triclinic B8 Nb7 Ru6 (space group No. 2), $\mathrm{V_{Ru}}^{×}$, μ_Ru at the Ru-rich limit; ML-DFT-r2SCAN; E$_f$ 1.99 eV
Zr2BTe (space group I41/amd), neutral Te vacancy, Te-rich; ML-r²SCAN+rVV10; E$_f$ 3.57 eV
tetragonal K5 Mn1 O15 Zr4 (space group No. 139), $\mathrm{V_{Mn}}^{×}$, μ_Mn at the Mn-rich limit; ML-DFT-r2SCAN; E$_f$ 9.36 eV
tetragonal Fe1 Mn1 Ni4 Rh2 (space group No. 123), $\mathrm{V_{Mn}}^{×}$, μ_Mn at the Mn-rich limit; ML-DFT-r2SCAN; E$_f$ 2.54 eV
tetragonal B3 Ga5 (space group No. 140), $\mathrm{V_{Ga}}^{×}$, μ_Ga at the Ga-rich limit; ML-DFT-r2SCAN; E$_f$ -0.32 eV
tetragonal Ge2 In4 Nb2 Pt18 Rh1 (space group No. 123), $\mathrm{V_{Pt}}^{×}$, μ_Pt at the Pt-rich limit; ML-DFT-r2SCAN; E$_f$ 0.51 eV
Mn3AuSi4 (space group P21/m), neutral Si vacancy, Si-rich; ML-DFT-r2SCAN; E$_f$ 1.10 eV
orthorhombic Ba4 Pt1 Sc3 Te4 (space group No. 42), $\mathrm{V_{Pt}}^{×}$, μ_Pt at the Pt-rich limit; ML-DFT-r2SCAN; E$_f$ 2.94 eV
NaAl5Ti2O12 (space group Pbam), neutral Al vacancy, Al-rich; ML-DFT-r2SCAN; E$_f$ 12.35 eV
monoclinic Ag3 Ta1 Te4 (space group No. 15), $\mathrm{V_{Ta}}^{×}$, μ_Ta at the Ta-rich limit; ML-DFT-r2SCAN; E$_f$ 3.18 eV
tetragonal Ce2 O2 Sn1 (space group No. 139), $\mathrm{V_{O}}^{×}$, μ_O at the O-rich limit; ML-DFT-r2SCAN; E$_f$ 6.21 eV
tetragonal Au1 Ti1 Zn6 (space group No. 123), $\mathrm{V_{Ti}}^{×}$, μ_Ti at the Ti-rich limit; ML-DFT-r2SCAN; E$_f$ 1.62 eV
hexagonal B1 Ge1 Ta2 (space group No. 194), $\mathrm{V_{B}}^{×}$, μ_B at the B-rich limit; ML-DFT-r2SCAN; E$_f$ 2.44 eV
orthorhombic Au1 Np1 S3 Tl1 (space group No. 63), $\mathrm{V_{S}}^{×}$, μ_S at the S-rich limit; ML-DFT-r2SCAN; E$_f$ 2.11 eV
monoclinic Ba1 Dy1 Rb1 S3 (space group No. 12), $\mathrm{V_{Ba}}^{×}$, μ_Ba at the Ba-rich limit; ML-DFT-r2SCAN; E$_f$ 7.46 eV
monoclinic Ag2 S1 Se2 Zr1 (space group No. 12), $\mathrm{V_{Ag}}^{×}$, μ_Ag at the Ag-rich limit; ML-DFT-r2SCAN; E$_f$ 0.47 eV
LiMg2GaTe4 (space group Pc), neutral Te vacancy, Te-rich; ML-r²SCAN+rVV10; E$_f$ 2.92 eV
rhombohedral Al4 Fe4 Ni1 Ti1 (space group No. 160), $\mathrm{V_{Fe}}^{×}$, μ_Fe at the Fe-rich limit; ML-DFT-r2SCAN; E$_f$ 0.42 eV
tetragonal Ba8 Mg4 Rh3 Zn3 (space group No. 139), $\mathrm{V_{Zn}}^{×}$, μ_Zn at the Zn-rich limit; ML-DFT-r2SCAN; E$_f$ 0.77 eV
trigonal N6 Si1 W3 (space group No. 143), $\mathrm{V_{Si}}^{×}$, μ_Si at the Si-rich limit; ML-DFT-r2SCAN; E$_f$ 2.62 eV
orthorhombic B4 Ca2 Pt5 (space group No. 69), $\mathrm{V_{B}}^{×}$, μ_B at the B-rich limit; ML-DFT-r2SCAN; E$_f$ 0.40 eV
tetragonal Ba1 Zn11 (space group No. 141), $\mathrm{V_{Ba}}^{×}$, μ_Ba at the Ba-rich limit; ML-DFT-r2SCAN; E$_f$ 3.10 eV
tetragonal Al2 Ge1 S1 (space group No. 122), $\mathrm{V_{S}}^{×}$, μ_S at the S-rich limit; ML-r²SCAN+rVV10; E$_f$ 4.31 eV
rhombohedral Ag2 Ga1 In1 O4 (space group No. 166), $\mathrm{V_{O}}^{×}$, μ_O at the O-rich limit; ML-DFT-r2SCAN; E$_f$ 3.36 eV
monoclinic In1 O4 Rh1 (space group No. 13), $\mathrm{V_{O}}^{×}$, μ_O at the O-rich limit; ML-DFT-r2SCAN; E$_f$ 2.04 eV
HoFeIn2 (space group Amm2), neutral Fe vacancy, Fe-rich; ML-DFT-r2SCAN; E$_f$ 0.09 eV
orthorhombic Br4 K2 Mg1 (space group No. 62), $\mathrm{V_{K}}^{×}$, μ_K at the K-rich limit; ML-DFT-r2SCAN; E$_f$ 5.36 eV
Sr3Ga4Ge4 (space group P2/m), neutral Ga vacancy, Ga-rich; ML-r²SCAN+rVV10; E$_f$ 0.97 eV
monoclinic Mn3 O12 Se1 Te2 (space group No. 12), $\mathrm{V_{Te}}^{×}$, μ_Te at the Te-rich limit; ML-r²SCAN+U; E$_f$ 6.16 eV
orthorhombic Ca1 Cs5 (space group No. 65), $\mathrm{V_{Ca}}^{×}$, μ_Ca at the Ca-rich limit; ML-DFT-r2SCAN; E$_f$ 0.25 eV
orthorhombic In6 O13 Sr4 (space group No. 45), $\mathrm{V_{O}}^{×}$, μ_O at the O-rich limit; ML-DFT-r2SCAN; E$_f$ 3.14 eV
Ba3RuN3 (space group P63/m), neutral N vacancy, N-rich; ML-DFT-r2SCAN; E$_f$ 2.02 eV